I-4 ZnIn2Te4(100) on P2/c MgWO4(110)
functional: ML-r²SCAN+rVV10
remark: this method failed a lab check
interface separation energy: 0.2 J m-2

Imm2 Cu2SnTe3(121) on Fm-3m RbCl(100)
functional: ML-r²SCAN+rVV10
remark: this method failed a lab check
interface separation energy: 0.2 J m-2

film of tetragonal ScVO4 (101) on cubic BaO (100)
functional: ML-r²SCAN+rVV10
remark: this method failed a lab check
interface separation energy: 1.1 J m-2

film of cubic AgBr (100) on tetragonal CuInSe2 (101)
functional: ML-r²SCAN+rVV10
remark: this method failed a lab check
interface separation energy: 0.5 J m-2

film of rhombohedral RbTmO2 (0001) on trigonal La2O2Se (0001)
functional: ML-r²SCAN+rVV10
remark: this method failed a lab check
interface separation energy: 0.2 J m-2

film of hexagonal Zr (0001) on hexagonal NbSe2 (0001)
functional: ML-r²SCAN+rVV10
remark: this method failed a lab check
interface separation energy: 2.9 J m-2

I4/mmm WSi2(110) on I-42d CuGaS2(103)
functional: ML-r²SCAN+rVV10
remark: this method failed a lab check
interface separation energy: 1.6 J m-2

film of hexagonal NbN (10-10) on orthorhombic GeSe (100)
functional: ML-r²SCAN+rVV10
remark: this method failed a lab check
interface separation energy: 0.5 J m-2

film of orthorhombic Zn2PN3 (100) on orthorhombic Ta3N5 (001)
functional: ML-r²SCAN+rVV10
remark: this method failed a lab check
interface separation energy: 2.2 J m-2

Im-3m W(110) on F-43m HfPdSn(100)
functional: ML-r²SCAN+rVV10
remark: this method failed a lab check
interface separation energy: 3.5 J m-2

film of hexagonal YSi2 (10-11) on hexagonal LaSeF (10-12)
functional: ML-r²SCAN+rVV10
remark: this method failed a lab check
interface separation energy: 0.9 J m-2

film of orthorhombic Ag3Sn (001) on cubic Gd2O3 (110), fit 2
functional: ML-r²SCAN+rVV10
remark: this method failed a lab check
interface separation energy: 0.9 J m-2

P21/m TiS3(001) on Pnma SnS(100)
functional: ML-r²SCAN+rVV10
remark: this method failed a lab check
interface separation energy: 0.4 J m-2

film of orthorhombic Ag2O3 (010) on orthorhombic Sb2S3 (100), fit 2
functional: ML-r²SCAN+rVV10
remark: this method failed a lab check
interface separation energy: 2.1 J m-2

film of cubic CsF (100) on cubic ZnTe (110)
functional: ML-r²SCAN+rVV10
remark: this method failed a lab check
interface separation energy: 0.2 J m-2

film of monoclinic TaSe3 (10-1) on orthorhombic InGaN2 (100) [wurtzite (11-20)]
functional: ML-r²SCAN+rVV10
remark: this method failed a lab check
interface separation energy: 0.5 J m-2

film of hexagonal Ti (0001) on orthorhombic Ag3Sn (100)
functional: ML-r²SCAN+rVV10
remark: this method failed a lab check
interface separation energy: 3.2 J m-2

film of tetragonal SnO (001) on trigonal MgI2 (0001)
functional: ML-r²SCAN+rVV10
remark: this method failed a lab check
interface separation energy: 0.2 J m-2

film of cubic YB6 (111) on cubic InAs (110)
functional: ML-r²SCAN+rVV10
remark: this method failed a lab check
interface separation energy: 0.7 J m-2

Fm-3m Ir(111) on P3121 GaAsO4(01-12)
functional: ML-r²SCAN+rVV10
remark: this method failed a lab check
interface separation energy: 1.5 J m-2

film of monoclinic Ni3Sn4 (100) on rhombohedral CaCN2 (11-20)
functional: ML-r²SCAN+rVV10
remark: this method failed a lab check
interface separation energy: 1.1 J m-2

P42/mnm MgF2(110) on P63/m Si3N4(10-10)
functional: ML-r²SCAN+rVV10
remark: this method failed a lab check
interface separation energy: 1.3 J m-2

film of cubic Co (100) on orthorhombic Ru5Si3 (010)
functional: ML-r²SCAN+rVV10
remark: this method failed a lab check
interface separation energy: 4.4 J m-2

Pbca PdS2(001) on I4/mmm BaO2(001)
functional: ML-r²SCAN+rVV10
remark: this method failed a lab check
interface separation energy: 0.4 J m-2

film of monoclinic Pt5Se4 (001) on cubic ZnS (110)
functional: ML-r²SCAN+rVV10
remark: this method failed a lab check
interface separation energy: 0.5 J m-2

film of TiSi2 (111) (Fddd) on orthorhombic MoGe2 (101)
functional: ML-r²SCAN+rVV10
remark: this method failed a lab check
interface separation energy: 2.7 J m-2

film of cubic MgAu (100) on monoclinic Cu6Sn5 (001)
functional: ML-r²SCAN+rVV10
remark: this method failed a lab check
interface separation energy: 2.1 J m-2

film of rhombohedral Sr2NI (10-14) on cubic ZnSe (110)
functional: ML-r²SCAN+rVV10
remark: this method failed a lab check
interface separation energy: 0.6 J m-2

film of cubic LiBr (100) on orthorhombic Ag2O3 (010)
functional: ML-r²SCAN+rVV10
remark: this method failed a lab check
interface separation energy: 1.3 J m-2

film of hexagonal BaAg5 (11-21) on orthorhombic Ag3AsS4 (010)
functional: ML-r²SCAN+rVV10
remark: this method failed a lab check
interface separation energy: 1.3 J m-2

film of cubic AgCl (100) on tetragonal AgYTe2 (001)
functional: ML-r²SCAN+rVV10
remark: this method failed a lab check
interface separation energy: 0.8 J m-2

film of cubic TiN (100) on hexagonal YInO3 (10-10)
functional: ML-r²SCAN+rVV10
remark: this method failed a lab check
interface separation energy: 1.6 J m-2